Predictions of a model fitted to DFT for materials that may not exist (not first-principles results).

Within ML-DFT (r2SCAN), Ba₃Ge₂N₂ [P2₁/m] is found to have a formation energy of -0.7 eV/atom. (V,Ba)Ox-inserted amorphous SiO₂/HfO₂ (inserted cations: 75% V, 25% Ba) was studied in ML-DFT (r2SCAN) (remark: a learned potential made the glass; this method failed a lab check; the HfO2 is largely crystalline), where its threshold shift equals -0.59 V. silicon titanium oxide glass (Ti/(Si+Ti) = 0.11) was studied in ML-DFT (r2SCAN) (remark: a learned potential made the glass), where its estimated gap with tail states equals 4.1 eV. Within ML-r²SCAN+rVV10 with HSE06 band edges, Pr on the Ge site in Ge₂O₇Se [Pmn2₁] (Δμ at the growth limit of lowest defect ΔHf) (remark: further charges may be stable) is found to have a formation energy with Fermi level in mid gap of 3.6 eV.